Rough figures, taken from calculations and perturbed at random

We ran approximate HSE06 on the v_Hf–Sn_Hf center in monoclinic HfO2 (remark: the host may rearrange around Sn_Hf–v_Hf(-2); Sn_Hf–v_Hf(-4) may not be converged; Sn_Hf–v_Hf can rearrange into a lower defect) and found that its (2-/4-) defect level above the top of the valence band is 2.05 eV.
We ran approximate HSE06 on the H_i–v_Si center in 3C-SiC (remark: v_Si–H_i can rearrange into a lower defect; v_Si can rearrange into a lower defect) and found that its pairing energy for (v_Si–H_i) (q = -1) formed from v_Si (q = 0) + H_i (q = -1) (positive = bound) is 4.56 eV.
When the v_In–Sn_In center in monoclinic InGaZnO4 (space group P2/m) (ordered alloy) is calculated with approximate HSE06, the (-/2-) defect level above the top of the valence band is 1.3 eV.
We ran approximate HSE06 on the Li_Al–C_N center in AlN (remark: C_N–Li_Al can rearrange into a lower defect) and found that its (2-/3-) defect level below the bottom of the conduction band is 1.63 eV.
When Fe on Ga's site next to interstitial F in wurtzite GaN (space group P63mc) is calculated with approximate HSE06 (remark: Fe_Ga–F_i(+1) can rearrange into a lower defect; Fe_Ga–F_i can rearrange into a lower defect), the (+/0) defect level below the bottom of the conduction band is 3.64 eV.
We ran approximate HSE06 on C_O in monoclinic Ga2O3 and found that its (0/-) defect level above the top of the valence band is 4.24 eV.
We ran approximate HSE06 on the F_i–v_Si center in Si and found that its pairing energy for (v_Si–F_i) (q = +1) formed from v_Si (q = 0) + F_i (q = +1) (positive = bound) is 2.45 eV.
When the Ge_Si–As_Si center in α-quartz SiO2 (space group P3221) is calculated with approximate HSE06, the pairing energy for (As_Si–Ge_Si) (q = +1) formed from As_Si (q = +1) + Ge_Si (q = 0) (positive = bound) is -0.07 eV.